Estimates for ideal, clean interfaces

formula	theory	remark	work of separation [J m⁻²]
dimolybdenum carbide (101) on a potassium nitrate (11-20) substrate	surrogate r²SCAN+rVV10	this method failed a lab check: work of separation	1.29
I4/mmm Hf3Te2(001) on F-43m ZnS(100)	surrogate r²SCAN+rVV10	this method failed a lab check: work of separation	0.45
indium monoselenide (0001) (P6_3/mmc) on a SrGd2O4(001) substrate	surrogate r²SCAN+rVV10	-	0.33
barium stannate (100) on an AgIn5Se8(001) substrate	surrogate r²SCAN+rVV10	-	0.71
PrCd(110) on a Gd2BiO2(101) substrate	surrogate r²SCAN+rVV10	-	1.65
Fm-3m InTe(100) on Pm-3m TbMg(100)	surrogate r²SCAN+rVV10	-	2.21
sodium(111) on a nickel arsenide (10-10) substrate	surrogate r²SCAN+rVV10	-	1.54
LiPd(10-11) on a gallium phosphide (110) substrate	surrogate r²SCAN+rVV10	this method failed a lab check: work of separation	1.74
ruthenium aluminide (100) on a molybdenum disilicide (001) substrate	surrogate r²SCAN+rVV10	-	5.9
tantalum nitride (10-11) (P-6m2) on a MnPd(110) substrate	surrogate r²SCAN+rVV10	-	3.7
tantalum(110) on a zinc pyrovanadate (110) substrate	surrogate r²SCAN+rVV10	this method failed a lab check: work of separation	3.13
Fm-3m PtSn2(111) on P213 PtAl(111)	surrogate r²SCAN+rVV10	-	2.21